Crystal & Space group & Method & Shear modulus G [GPa] \\
\hline
ordered FrGa$_2$Sb$_{0.5}$As$_3$P$_{0.5}$ & P1 & ML-r2SCAN & 22.0 \\
NiPd2Au2 & Ibam & ML-r2SCAN & 40.1 \\
Ti2WSi6 & P4/nmm & ML-r2SCAN & 150 \\
YMg$_3$Pd$_4$ & P4/mmm & ML-r2SCAN & 30.0 \\